compound, functional, electron barrier [eV]
TiAl(101) bonded to Li2CO3(001), ML-r²SCAN+rVV10 with HSE06 band edges, 2.87